A fitted model's guesses for materials that may not exist (not simulated directly):

Q: What does ML-DFT (r2SCAN) give for InH3O3 in R3, rhombohedral (evaluated at temperature T = 300 K)?
A: The isotope-pure lattice thermal conductivity (LTC) is 9.0 W m⁻¹ K⁻¹.

Task: estimate the ML-DFT (r2SCAN) result for BNbO4 in Cmce, orthorhombic (evaluated at temperature T = 300 K).
Answer: isotope-pure lattice thermal conductivity (LTC) 23.7 W m⁻¹ K⁻¹

Q: What does ML-r²SCAN+rVV10 give for the thallium magnesium iodide Tl4MgI6 in Im-3m, cubic (evaluated at temperature T = 300 K)?
A: The isotope-pure lattice thermal conductivity (LTC) is 0.33 W m⁻¹ K⁻¹.

Task: estimate the ML-DFT (r2SCAN) result for the cadmium beryllium oxide CdBeO2 in P3m1, trigonal.
Answer: direction-averaged phonon thermal conductivity of the isotopically pure crystal at 300 K from the Boltzmann transport equation with r2SCAN 9.0 W m⁻¹ K⁻¹

Q: What does ML-r²SCAN+rVV10 give for GeTeSe in P21/c?
A: The direction-averaged phonon thermal conductivity of the isotopically pure crystal at 300 K from the Boltzmann transport equation with r2SCAN is 1.13 W m⁻¹ K⁻¹.

Q: What does ML-r²SCAN+rVV10 give for the manganese selenide MnSe in P6_3/mmc, hexagonal (evaluated at temperature T = 300 K)?
A: The isotope-pure lattice thermal conductivity (LTC) is 3.10 W m⁻¹ K⁻¹.

Q: What does ML-DFT (r2SCAN) give for CsLi2NdAs2 in P-3m1 (at 300 K)?
A: The isotope-pure lattice thermal conductivity (LTC) is 2.54 W m⁻¹ K⁻¹.

Q: What does ML-DFT (r2SCAN) give for the zinc aluminum oxide ZnAl2O4 in Fd-3m, cubic (evaluated at temperature T = 300 K)?
A: The isotope-pure lattice thermal conductivity (LTC) is 30.1 W m⁻¹ K⁻¹.

Task: estimate the ML-r²SCAN+rVV10 result for Mn2SeS in Pmc21 (temperature: 300).
Answer: direction-averaged phonon thermal conductivity of the isotopically pure crystal at 300 K from the Boltzmann transport equation with r2SCAN 5.8 W m⁻¹ K⁻¹

Task: estimate the ML-r²SCAN+rVV10 result for Mg3In6Se8S4 in I4/m (at 300 K).
Answer: isotope-pure lattice thermal conductivity (LTC) 2.30 W m⁻¹ K⁻¹

Task: estimate the ML-DFT (r2SCAN) result for the lithium gold fluoride LiAuF5 in P-1, triclinic (evaluated at temperature T = 300 K).
Answer: isotope-pure lattice thermal conductivity (LTC) 1.82 W m⁻¹ K⁻¹

Q: What does ML-DFT (r2SCAN) give for ZrAs2O5 in C2/c, monoclinic (temperature: 300)?
A: The direction-averaged phonon thermal conductivity of the isotopically pure crystal at 300 K from the Boltzmann transport equation with r2SCAN is 2.30 W m⁻¹ K⁻¹.

Q: What does ML-DFT (r2SCAN) give for Mg6V4As2O21 in P-3, trigonal (temperature: 300)?
A: The direction-averaged phonon thermal conductivity of the isotopically pure crystal at 300 K from the Boltzmann transport equation with r2SCAN is 5.9 W m⁻¹ K⁻¹.

Q: What does ML-r²SCAN+U give for the chromium vanadium oxide Cr3VO6 in P-1, triclinic (evaluated at temperature T = 300 K)?
A: The isotope-pure lattice thermal conductivity (LTC) is 23.4 W m⁻¹ K⁻¹.

Task: estimate the ML-DFT (r2SCAN) result for SrSc2O4 in Cmcm.
Answer: direction-averaged phonon thermal conductivity of the isotopically pure crystal at 300 K from the Boltzmann transport equation with r2SCAN 8.9 W m⁻¹ K⁻¹

Q: What does ML-r²SCAN+rVV10 give for CaCd2Se2S in Cmc2_1, orthorhombic?
A: The direction-averaged phonon thermal conductivity of the isotopically pure crystal at 300 K from the Boltzmann transport equation with r2SCAN is 2.00 W m⁻¹ K⁻¹.

Q: What does ML-DFT (r2SCAN) give for LuPO4 in I4_1/amd, tetragonal (evaluated at temperature T = 300 K)?
A: The isotope-pure lattice thermal conductivity (LTC) is 16.1 W m⁻¹ K⁻¹.

Q: What does ML-r²SCAN+U give for CrIn6HgIrO14 in C2, monoclinic (evaluated at temperature T = 300 K)?
A: The isotope-pure lattice thermal conductivity (LTC) is 4.0 W m⁻¹ K⁻¹.

Q: What does ML-r²SCAN+rVV10 give for HfP2Se6 in P4_2/m, tetragonal (temperature: 300)?
A: The direction-averaged phonon thermal conductivity of the isotopically pure crystal at 300 K from the Boltzmann transport equation with r2SCAN is 1.25 W m⁻¹ K⁻¹.

Task: estimate the ML-DFT (r2SCAN) result for BaTeO4 in C2/c, monoclinic (temperature: 300).
Answer: direction-averaged phonon thermal conductivity of the isotopically pure crystal at 300 K from the Boltzmann transport equation with r2SCAN 2.70 W m⁻¹ K⁻¹

Q: What does ML-r²SCAN+U give for FeTi4(AsO4)6 in P-1, triclinic (evaluated at temperature T = 300 K)?
A: The isotope-pure lattice thermal conductivity (LTC) is 2.18 W m⁻¹ K⁻¹.

Q: What does ML-r²SCAN+rVV10 give for Ce2Te2Se in R-3m, rhombohedral?
A: The direction-averaged phonon thermal conductivity of the isotopically pure crystal at 300 K from the Boltzmann transport equation with r2SCAN is 3.06 W m⁻¹ K⁻¹.

Task: estimate the ML-r²SCAN+rVV10 result for Ag2ZnSiSe4 in Pc, monoclinic.
Answer: direction-averaged phonon thermal conductivity of the isotopically pure crystal at 300 K from the Boltzmann transport equation with r2SCAN 0.46 W m⁻¹ K⁻¹

Task: estimate the ML-DFT (r2SCAN) result for the lanthanum aluminum selenide La3AlSe6 in Cmc2_1, orthorhombic.
Answer: direction-averaged phonon thermal conductivity of the isotopically pure crystal at 300 K from the Boltzmann transport equation with r2SCAN 1.87 W m⁻¹ K⁻¹

Q: What does ML-DFT (r2SCAN) give for the actinium iron gallium oxide Ac2FeGaO6 in R32, rhombohedral (evaluated at temperature T = 300 K)?
A: The isotope-pure lattice thermal conductivity (LTC) is 2.93 W m⁻¹ K⁻¹.

Q: What does ML-r²SCAN+U give for the magnesium indium oxide MgIn2O4 in Fmm2, orthorhombic (evaluated at temperature T = 300 K)?
A: The isotope-pure lattice thermal conductivity (LTC) is 12.2 W m⁻¹ K⁻¹.

Task: estimate the ML-DFT (r2SCAN) result for the cadmium beryllium sulfide CdBeS2 in Cmmm, orthorhombic (temperature: 300).
Answer: direction-averaged phonon thermal conductivity of the isotopically pure crystal at 300 K from the Boltzmann transport equation with r2SCAN 9.0 W m⁻¹ K⁻¹

Q: What does ML-r²SCAN+U give for BaCaCoIrO6 in P2, monoclinic (evaluated at temperature T = 300 K)?
A: The isotope-pure lattice thermal conductivity (LTC) is 2.45 W m⁻¹ K⁻¹.

Task: estimate the ML-DFT (r2SCAN) result for Sr3Si4P6 in P2_1/m, monoclinic (evaluated at temperature T = 300 K).
Answer: isotope-pure lattice thermal conductivity (LTC) 1.98 W m⁻¹ K⁻¹

Task: estimate the ML-r²SCAN+rVV10 result for Ba2ZrSe2S2 in P2/m, monoclinic (evaluated at temperature T = 300 K).
Answer: isotope-pure lattice thermal conductivity (LTC) 1.67 W m⁻¹ K⁻¹

Q: What does ML-DFT (r2SCAN) give for Rb3Sc3PoSe5 in P21/c?
A: The direction-averaged phonon thermal conductivity of the isotopically pure crystal at 300 K from the Boltzmann transport equation with r2SCAN is 0.91 W m⁻¹ K⁻¹.

Q: What does ML-r²SCAN+rVV10 give for Ca2ZnSbP in Cm (at 300 K)?
A: The isotope-pure lattice thermal conductivity (LTC) is 1.93 W m⁻¹ K⁻¹.